Learned estimates of DFT results for real and hypothetical materials (not simulated directly)

[an ML model of the study of adsorption in HSE06+D4 (starting from r2SCAN's structures)] Zn6MnO8 [Fm-3m], (100) surface: E_ads of H2O (HSE06+D4) = -0.88 eV
[ML-RPBE] (120) Al3Au5La2 surface [Ibam]: RPBE ΔE_ads(*O) = -1.85 eV
[ML-RPBE] (102) Cu3Dy4Sb8 surface [P-42m]: adsorption energy of OH calculated with the RPBE functional = -1.20 eV
[ML-RPBE] (010) Ge2RuO6 surface [Cmmm]: adsorption energy of OH calculated with the RPBE functional = 1.29 eV